A fitted model's guesses for materials that may not exist

With ML-r²SCAN+rVV10, we obtain for two-layer BiPSe3 (remark: this method failed a lab check) an energy per unit area required to separate the layers of 0.273 J m-2.
With ML-r²SCAN, quasi-harmonic to first order, we obtain for Zn6Ni16Si7 (space group Fm-3m, cubic) a mean linear thermal expansion coefficient at 300 K from r2SCAN of 11.9 10⁻⁶/K.
With ML-r²SCAN+rVV10, we obtain for a (103)-oriented surface of Ca2ZnHg2Sb2Ir (space group P4/nmm, tetragonal) a WF of 3.85 eV.
With ML-r2SCAN, we obtain for the a-HfO2/Zr3Ti interface (remark: a learned potential made the glass) an unrelaxed Wad of 3.86 J m-2.
Calculations on Ba0.5Sr0.5Zr0.5Ti0.5O3/BaxSr1−xTiO3 (x = 0.5) on a (001) SrTiO3 substrate with an ML model of a dielectric-dependent hybrid with spin–orbit coupling (remark: this method failed a lab check) yield an electron barrier from Ba0.5Sr0.5Zr0.5Ti0.5O3 into Ba0.5Sr0.5TiO3 of -0.61 eV.
With ML-r2SCAN, we obtain for lithium in silver at 750 K a GB segregation free energy of -0.09 eV.
With ML-r²SCAN+rVV10, we obtain for a (101)-oriented surface of Y7Te2 (space group Pnma, orthorhombic) a surface energy per unit area of 1.05 J m-2.
With ML-r²SCAN+rVV10 with HSE06 band edges, we obtain for a Mg atom occupying a Ga lattice site in K6Cs3GaAs4 (space group P6_3/mmc, hexagonal) (in the growth that favours it most) (remark: further charges may be stable) a formation energy ΔEf with the Fermi level at the center of the bandgap of 0.48 eV.
With ML-r²SCAN+rVV10, we obtain for the cubic HfO2(110)/hexagonal GaN(10-10) interface (remark: this method failed a lab check) a work per unit area to separate the interface into two free surfaces of 1.76 J m-2.
With ML-r²SCAN+rVV10 with HSE06 band edges, we obtain for a N atom occupying a S lattice site in LiCdPS4 (space group I-4, tetragonal) (remark: further charges may be stable) an ε(1+/0) − Ev of 0.48 eV.
With ML-HSE06, we obtain for LiIn4P3SeS (space group R3m, rhombohedral) an estimated bandgap energy of 1.62 eV.
With ML-HSE06, we obtain for AcGeBO5 (space group P3_1, trigonal) an electronic dielectric constant of 3.21.
With ML-r²SCAN+rVV10, we obtain for Ca5OSe4 (space group P3m1, trigonal) a hole effective mass mp* of 1.29 m_e.
With ML-optB86b-vdW, we obtain for AgTa2S4 (space group P4/mnc, tetragonal) a heat of formation of -0.90 eV atom⁻¹.
With ML-r2SCAN, we obtain for Pd5CdP (space group P4/mmm) a K0 of 164 GPa.
Calculations on Y4Te3S4 (space group C2/m) with ML-r²SCAN+rVV10 yield a K0 of 54 GPa.
Calculations on non-crystalline 51.9ZrO2·42.3HfO2·5.8Ta2O5 with ML-r²SCAN with HSE06's shift (remark: a learned potential made the glass; this method failed a lab check) yield an estimated optical band gap Eg from the Tauc plot of 5.00 eV.
Calculations on the Pt/diamond(110) interface with ML-r2SCAN yield an interfacial energy of 3.87 J m-2.
Calculations on Th2ScC2As (space group P6_3/mmc, hexagonal) with ML-r2SCAN yield a G-modulus of 61 GPa.
With ML-r2SCAN, we obtain for Nb7Mg2Co2 (space group Imm2, orthorhombic) a heat of formation of 0.08 eV atom⁻¹.
Calculations on a dilute Mn solute in Al (space group Fm-3m) with ML-r2SCAN yield an enthalpy of solution from the pure element of -0.61 eV.
Calculations on ScNiSb(110) on a HgF2(110) substrate with ML-r²SCAN+rVV10 with HSE06 band edges yield a hole barrier from ScNiSb into HgF2 of 2.78 eV.
With ML-r²SCAN+rVV10, we obtain for a neutral Te vacancy in ScSbTeSI14 (space group P21/c) (Te-rich) an E_f of 1.83 eV.
With ML-r2SCAN, we obtain for Zr2P (space group I-4m2, tetragonal) an estimated bandgap energy of 0.00 eV.
With ML-r²SCAN+rVV10, we obtain for In2GeSb2 (space group P-42m) a heat of formation of -0.02 eV atom⁻¹.
Calculations on In2BAsP2 (space group R-3m, rhombohedral) with ML-r²SCAN+rVV10 yield a heat of formation of -0.08 eV atom⁻¹.
With an ML model of a dielectric-dependent hybrid with spin–orbit coupling, we obtain for CaHfO3/LaAlxY1−xO3 (x = 0.25) on a (001) SrZr0.25Ti0.75O3 substrate (remark: this method failed a lab check) an electron barrier from CaHfO3 into LaAl0.25Y0.75O3 of 0.50 eV.
With ML-r2SCAN, we obtain for a dilute Mn dopant in Mg (space group Im-3m, cubic) an enthalpy of solution from the pure element of 0.39 eV.
With ML-r²SCAN+U, we obtain for Lu4Mn2CoO9 (space group P2_1/c, monoclinic) a K0 of 148 GPa.
Calculations on TiPt8 on ZnO(0001) with ML-r2SCAN yield an interfacial energy of 0.83 J m-2.
Calculations on SrP (space group P-1, triclinic) with ML-r²SCAN+rVV10 (remark: without LO-TO splitting) yield a highest optical phonon frequency at Γ of 428 cm-1.
Calculations on the (110) surface of La2V2FeN4 (space group P2221) with ML-r2SCAN yield a WF of 2.78 eV.